- a-Pb17Te13Se70 (at.%): ML-r2SCAN+rVV10 (remark: a learned potential made the glass) formation energy relative to the pure elements -0.05 eV/atom
- a-Ge13Te12Se75 (at.%): ML-r2SCAN+rVV10 (remark: a learned potential made the glass) formation energy relative to the pure elements -0.02 eV/atom
- Ta72Na28 amorphous alloy (at.%): ML-DFT-r2SCAN (remark: a learned potential made the glass) formation energy relative to the pure elements 0.39 eV/atom
- a-(TiO2)0.582(La2O3)0.099(BaO)0.187(PbO)0.132: ML-r2SCAN+rVV10 (remark: a learned potential made the glass) formation energy relative to the pure elements -3.28 eV/atom
- amorphous Hf29Nb29La28Sr14 oxide: ML-r2SCAN+rVV10 (remark: a learned potential made the glass) formation energy relative to the pure elements -3.47 eV/atom
- a-Si0.7Ba0.15Al0.08B0.07O0.59N0.79: ML-r2SCAN+rVV10 (remark: a learned potential made the glass) formation energy relative to the pure elements -1.90 eV/atom
- a-(TeO2)0.837(Ta2O5)0.163: ML-r2SCAN+rVV10 (remark: a learned potential made the glass) formation energy relative to the pure elements -1.69 eV/atom
- a-(HfO2)0.631(Ta2O5)0.131(MgO)0.179(Sc2O3)0.06: ML-r2SCAN+rVV10 (remark: a learned potential made the glass) formation energy relative to the pure elements -3.49 eV/atom
- a-Si0.92Al0.08O1.28N0.45: ML-r2SCAN+rVV10 (remark: a learned potential made the glass) formation energy relative to the pure elements -2.39 eV/atom
- Co59Ni17Zr15Si9 amorphous alloy (at.%): ML-DFT-r2SCAN (remark: a learned potential made the glass) formation energy relative to the pure elements -0.13 eV/atom
- a-(SnO2)0.72(HfO2)0.22(WO3)0.06: ML-r2SCAN+rVV10 (remark: a learned potential made the glass) formation energy relative to the pure elements -2.19 eV/atom
- a-Si46N25C24H5 (2.514 g/cm3): ML-r2SCAN+rVV10 (remark: a learned potential made the glass) formation energy relative to the pure elements -0.30 eV/atom
- a-Al0.54Y0.33Si0.13O0.44N0.75: ML-r2SCAN+rVV10 (remark: a learned potential made the glass) formation energy relative to the pure elements -2.16 eV/atom
- a-Ge52Sb22Se26 (at.%): ML-r2SCAN+rVV10 (remark: a learned potential made the glass) formation energy relative to the pure elements 0.03 eV/atom
- amorphous Ta80Co20 oxide: ML-r2SCAN+rVV10 (remark: a learned potential made the glass) formation energy relative to the pure elements -2.89 eV/atom
- a-In25Si31Sb21Te23 (at.%): ML-r2SCAN+rVV10 (remark: a learned potential made the glass) formation energy relative to the pure elements 0.00 eV/atom
- amorphous Ga38In29Zn21Sn12 oxide: ML-r2SCAN+rVV10 (remark: a learned potential made the glass) formation energy relative to the pure elements -1.83 eV/atom
- amorphous Si59Al29Y12 oxide: ML-r2SCAN+rVV10 (remark: a learned potential made the glass) formation energy relative to the pure elements -3.12 eV/atom
- Fe85Ti7Ta5W3 amorphous alloy (at.%): ML-DFT-r2SCAN (remark: a learned potential made the glass) formation energy relative to the pure elements 0.13 eV/atom
- a-As35Te42Se23 (at.%): ML-r2SCAN+rVV10 (remark: a learned potential made the glass) formation energy relative to the pure elements 0.07 eV/atom
- amorphous Hf91Al5Si4 oxide: ML-r2SCAN+rVV10 (remark: a learned potential made the glass) formation energy relative to the pure elements -3.68 eV/atom
- a-Ti44Te34Se22 (at.%): ML-r2SCAN+rVV10 (remark: a learned potential made the glass) formation energy relative to the pure elements -0.69 eV/atom
- amorphous Sn52In48 oxide: ML-r2SCAN+rVV10 (remark: a learned potential made the glass) formation energy relative to the pure elements -1.76 eV/atom
- amorphous Nb60Y40: ML-DFT-r2SCAN (remark: a learned potential made the glass) formation energy relative to the pure elements 0.26 eV/atom